Calculated results with some random noise added

[approximate DFT-HSE06] monoclinic HfO2 (space group P21/c), Ca on Hf's site next to Ca on Hf's site: association energy for Fermi level at the conduction band minimum (> 0 is attractive) = -0.89 eV
[approximate DFT-HSE06] 4H-SiC (space group P63mc), defect pair of an interstitial H atom and vanadium at the Si position: donor level (0/+1) above E_v = 1.1 eV